Estimates from a network trained on simulations for possibly hypothetical materials.

When the (010) face of orthorhombic Zn2FeLa2 (space group No. 63) is calculated with ML-RPBE, the H adsorption energy (RPBE) is -0.41 eV. When the (100) face of orthorhombic ZnCr4P2 (space group No. 62) is calculated with ML-r²SCAN, the r2SCAN-calculated adsorption energy E_ads for NH3 is -1.06 eV. When the (11-20) face of hexagonal Y3Sc10Te3 (space group No. 189) is calculated with ML-RPBE, the H adsorption energy (RPBE) is -1.09 eV. We ran ML-RPBE on the (210) face of tetragonal TiCa2Cs3F11 (space group No. 123) and found that its N adsorption energy (RPBE) is 3.06 eV. When the (001) surface of Ba2In2Al (space group C2/m) is calculated with ML-RPBE, the N adsorption energy (RPBE) is -0.39 eV. We ran ML-RPBE on the (11-21) face of hexagonal Ge3O (space group No. 182) and found that its O adsorption energy (RPBE) is 0.09 eV. When the (01-12) face of rhombohedral Co9NbTa2 (space group No. 166) is calculated with ML-r²SCAN, the r2SCAN-calculated adsorption energy E_ads for COOH is -2.27 eV. We ran ML-RPBE on the (001) face of orthorhombic AlAg4La5 (space group No. 71) and found that its N adsorption energy (RPBE) is -1.77 eV.